Calculated results with some random noise added

According to approximate HSE06, nitrogen at an oxygen site paired with interstitial copper in α-Al2O3 has a E_C − ε(+1/0) of 4.58 eV. At the approximate HSE06 level, a nearest-neighbor pair of substitutional N on the O sublattice and La substituting for Zr in HfZrO4 in Pc (an ordered alloy) (remark: the host may rearrange around La_Zr–N_O(+6); La_Zr–N_O(+6) may not be converged; La_Zr–N_O(+4) has rearranged away from the named sites; La_Zr–N_O(+4) may not be converged) shows a +6/+4 thermodynamic level below the CBM of 4.97 eV. At the approximate HSE06 level, a single Ga atom replacing Zr paired with a single Hf atom replacing Zr at nearest-neighbour distance in monoclinic ZrO2 shows a E_C − ε(0/-1) of 4.47 eV.